Estimated by a model fitted to DFT

## fcc Rh(100) deposited on orthorhombic K2PtS2(011)
ML-predicted r2SCAN+rVV10 results
remark: this method failed a lab check: work of separation
work of separation: 1.4 J/m²

## fcc Al(111) deposited on cubic Co2MnSi(211)
ML-predicted r2SCAN+rVV10 results
work of separation: 3.36 J/m²

## TaN(10-10) [P-6m2] deposited on β-Mo2N(101)
ML-predicted r2SCAN+rVV10 results
work of separation: 3.21 J/m²

## tetragonal Zr3Te(110) deposited on A15 Nb3Au(100)
ML-predicted r2SCAN+rVV10 results
work of separation: 4.09 J/m²

## orthorhombic CaAg(111) deposited on cubic Ar(100)
ML-predicted r2SCAN+rVV10 results
remark: this method failed a lab check: work of separation
work of separation: 0.13 J/m²

## P63/mmc Ti2GaC(0001) on P-421m BaS3(100)
ML-predicted r2SCAN+rVV10 results
remark: this method failed a lab check: work of separation
work of separation: 4.26 J/m²

## rhombohedral GeTe(11-20) deposited on tetragonal Ba2ZrO4(001)
ML-predicted r2SCAN+rVV10 results
work of separation: 0.44 J/m²

## tetragonal TiGa3(001) deposited on cubic MgSe(100)
ML-predicted r2SCAN+rVV10 results
remark: this method failed a lab check: work of separation
work of separation: 1.48 J/m²

## anti-ThCr2Si2-type Gd2BiO2(101) deposited on hexagonal Cd(10-11)
ML-predicted r2SCAN+rVV10 results
work of separation: 0.78 J/m²

## rock-salt KI(100) deposited on rhombohedral BaGeF6(01-12)
ML-predicted r2SCAN+rVV10 results
work of separation: 0.33 J/m²

## bcc Cs(100) deposited on trigonal TiS2(0001)
ML-predicted r2SCAN+rVV10 results
remark: this method failed a lab check: work of separation
work of separation: 0.91 J/m²

## Cmcm Y3Ge4(001) on Pm-3m MgAu(111)
ML-predicted r2SCAN+rVV10 results
work of separation: 1.94 J/m²